Estimates for ideal, clean interfaces

With estimated r2SCAN+rVV10, we obtain for a Ru7B3(10-10)/CdAs2(110) junction (remark: this method failed a lab check: work of separation) an interfacial work of separation of 2.18 J/m2. Calculations on a RbLuS2(10-14)/AgAlTe2(110) junction with estimated r2SCAN+rVV10 yield an interfacial work of separation of 0.46 J/m2. Calculations on a Hf2Te(100)/Y3TaO7(100) junction with estimated r2SCAN+rVV10 (remark: this method failed a lab check: work of separation) yield an interfacial work of separation of 1.84 J/m2. With estimated r2SCAN+rVV10, we obtain for a LaPd3(111)/Ni2Ge(001) junction an interfacial work of separation of 3 J/m2. With estimated r2SCAN+rVV10, we obtain for a WN(10-10)/IrGe(001) junction an interfacial work of separation of 1.47 J/m2. With estimated r2SCAN+rVV10, we obtain for a Ca2Si(100)/Mg2SiO4(100) junction an interfacial work of separation of 1.43 J/m2. Calculations on Immm V3B4(001) on I4/mcm Ta2Si(101) with estimated r2SCAN+rVV10 yield an interfacial work of separation of 5.18 J/m2. With estimated r2SCAN+rVV10, we obtain for Cmc21 MoP2(021) on I4/mmm NbGa3(001) an interfacial work of separation of 2.66 J/m2. Calculations on a LaCu2(0001)/Ag4SiO4(101) junction with estimated r2SCAN+rVV10 (remark: this method failed a lab check: work of separation) yield an interfacial work of separation of 3.74 J/m2. With estimated r2SCAN+rVV10, we obtain for P-1 HfZrO4(101) [baddeleyite (-101)] on Pmc21 AlInN2(010) [wurtzite (10-10)] an interfacial work of separation of 2.18 J/m2. With estimated r2SCAN+rVV10, we obtain for a P(010)/Ca3GeO(121) junction an interfacial work of separation of 1.07 J/m2. Calculations on a Pd3Te2(110)/SrMoO4(101) junction with estimated r2SCAN+rVV10 (remark: this method failed a lab check: work of separation) yield an interfacial work of separation of 0.48 J/m2.